1. Co6NiRh (P-6m2): ML-r2SCAN bulk modulus of elasticity 224 GPa